Estimates for ideal, clean interfaces

surrogate r²SCAN+rVV10 run on Al(110)/AlNbO4(001) interface (remark: this method failed a lab check: work of separation) finished: work of separation = 0.68 J/m2